Neural-network predictions for materials that may not exist (not calculations)

| Formula | Space group | Functional | Result |
|---|---|---|---|
| monoclinic Y2OsO6 | P21/c, #14 | ML-HSE06 | high-frequency dielectric constant ε_∞ 4.86 |
| Ti3IrO8 | P2 | ML-HSE06, on the structure from r2SCANh | ion-clamped dielectric constant from the HSE06 hybrid functional 7.43 |
| triclinic C3H9Li2NO7S | P-1, #2 | ML-HSE06 | high-frequency dielectric constant ε_∞ 2.29 |
| tetragonal TlInS2 | I4/mcm, #140 | ML-r2SCAN | r2SCAN-calculated ε_inf 7.28 |